Neural-network predictions for materials that may not exist (not first-principles results).

Calculations on BaSnCl4 in C2/m with ML-r2SCAN+rVV10 yield an electron effective mass m* of 0.72 m₀.

With ML-r2SCAN meta-GGA, we obtain for PrScH6 in R-3m an electron effective mass m* of 0.53 m₀.

With ML-r2SCAN meta-GGA, we obtain for Cu2SiO4 in P2/c an electron effective mass m* of 11.7 m₀.

With ML-r2SCAN meta-GGA, we obtain for the indium aluminum fluoride In₂AlF₅ in P2₁/c, no. 14 an electron effective mass m* of 0.70 m₀.

With ML-r2SCAN+rVV10, we obtain for HgZn3Te4 in I-42m an electron effective mass m* of 0.093 m₀.

With ML-r2SCAN+U, we obtain for the lanthanum iron osmium oxide La₂FeOsO₆ in P1̄, no. 2 an electron effective mass m* of 4.1 m₀.

With ML-r2SCAN+rVV10, we obtain for TlPbLaS3 in P21/m an electron effective mass m* of 0.62 m₀.

With ML-r2SCAN+rVV10, we obtain for Cu2S in Pn-3m an electron effective mass m* of 0.43 m₀.

Calculations on LiInW2O8 in C2/c with ML-r2SCAN meta-GGA yield an electron effective mass m* of 3.1 m₀.

With ML-r2SCAN, without spin-orbit coupling, over all directions, we obtain for Ca₂Mg₂Sb₂O in P2₁2₁2₁, no. 19 an electron effective mass m* of 0.36 m₀.

Calculations on Be₄In₂Te₄Se₂S in P1, no. 1 with ML-r2SCAN+rVV10 yield an electron effective mass m* of 0.44 m₀.

With ML-HSE06 with spin-orbit coupling where it matters, over all directions, we obtain for La3YSi4O13 in P-3m1 (carriers: electrons) an electron effective mass m* of 1.43 m₀.

With ML-r2SCAN+rVV10, we obtain for the barium zirconium sulfide Ba₅Zr₄S₁₃ in I4/mmm, no. 139 an electron effective mass m* of 0.28 m₀.

With ML-r2SCAN meta-GGA, we obtain for the gadolinium copper oxide Gd₂CuO₄ in Cmce, no. 64 an electron effective mass m* of 1.32 m₀.

Calculations on CrBiBr₄Cl₂ in P3̄m1, no. 164 with ML-r2SCAN+U+rVV10 yield an electron effective mass m* of 4.6 m₀.

Calculations on the cesium barium plutonium oxide Cs₂Ba₂PuO₆ in C2/m, no. 12 with ML-r2SCAN meta-GGA yield an electron effective mass m* of 23.0 m₀.

With ML-r2SCAN+rVV10, we obtain for the rubidium sodium niobium sulfide RbNa₂NbS₄ in P1̄, no. 2 an electron effective mass m* of 2.36 m₀.

Calculations on Dy2GeBr2 in R-3m with ML-r2SCAN, without spin-orbit coupling yield an electron effective mass m* of 0.36 m₀.

Calculations on the potassium bismuth copper iodide KBiCuI₆ in C2, no. 5 with ML-r2SCAN+rVV10 yield an electron effective mass m* of 6.7 m₀.

With ML-r2SCAN meta-GGA, we obtain for the indium tungsten oxide In₂WO₆ in Cmc2₁, no. 36 an electron effective mass m* of 0.89 m₀.

Calculations on the sodium gallium selenide NaGaSe₂ in I4̄2d, no. 122 with ML-r2SCAN+rVV10 yield an electron effective mass m* of 0.217 m₀.

Calculations on C₁₁H₉ClBr₂O₄ in P1̄, no. 2 with ML-r2SCAN+rVV10 yield an electron effective mass m* of 6.9 m₀.

Calculations on SrZr₄Ta₆Al₂O₂₀ in C2/m, no. 12 with ML-r2SCAN meta-GGA yield an electron effective mass m* of 3.3 m₀.

With ML-r2SCAN meta-GGA, we obtain for Ba2CdWO6 in R-3 an electron effective mass m* of 2.12 m₀.